Learned estimates of DFT results (not simulated directly):

With ML-r2SCAN meta-GGA, we obtain for hexagonal DyCu2Ga3 [P6/mmm, #191] a reflectance at 650 nm of 62 %.
Calculations on Ni2Mg4Zn3Si [P-4m2] with ML-r2SCAN meta-GGA yield a reflectance at 650 nm of 65 %.
Calculations on Y2Mg3Pt4 [P21/c] with ML-r2SCAN meta-GGA yield a reflectance at 650 nm of 60 %.
With ML-r2SCAN meta-GGA, we obtain for cubic TeLaRh4 [F-43m, #216] a reflectance at 650 nm of 67 %.